* Co(0001) contact to monolayer phosphorene: ML-r2SCAN+rVV10 with HSE06 band edges (remark: this method failed a lab check) electron barrier height 0.57 eV
* Ru(10-11) contact to monolayer TiS3: ML-r2SCAN+rVV10 with HSE06 band edges (remark: this method failed a lab check) electron barrier height 0.03 eV
* Re(0001) contact to monolayer antimonene: ML-r2SCAN+rVV10 with HSE06 band edges (remark: this method failed a lab check) electron barrier height 0.76 eV
* Al(110) contact to monolayer HfS2: ML-r2SCAN+rVV10 with HSE06 band edges (remark: this method failed a lab check) electron barrier height 0.26 eV
* monolayer ZrNCl on Ag(111): ML-r2SCAN+rVV10 with HSE06 band edges (remark: this method failed a lab check) electron barrier height 0.12 eV
* AuIn2(111) contact to monolayer MoSe2: ML-r2SCAN+rVV10 with HSE06 band edges (remark: this method failed a lab check) electron barrier height 0.61 eV
* Au(110) contact to monolayer MoTe2: ML-r2SCAN+rVV10 with HSE06 band edges (remark: this method failed a lab check) electron barrier height 0.54 eV
* Nb(110) contact to monolayer ZrNCl: ML-r2SCAN+rVV10 with HSE06 band edges (remark: this method failed a lab check) electron barrier height -0.15 eV
* monolayer InSe on CoSi2(110): ML-r2SCAN+rVV10 with HSE06 band edges (remark: this method failed a lab check) electron barrier height 0.51 eV
* monolayer SnO on CoSi2(110): ML-r2SCAN+rVV10 with HSE06 band edges (remark: this method failed a lab check) electron barrier height 1.59 eV
* HfTe2 contact to monolayer MoSi2N4: ML-r2SCAN+rVV10 with HSE06 band edges (remark: this method failed a lab check) electron barrier height 1.24 eV
* monolayer Sb2Te3 on IrO2(110): ML-r2SCAN+rVV10 with HSE06 band edges (remark: this method failed a lab check) electron barrier height 0.07 eV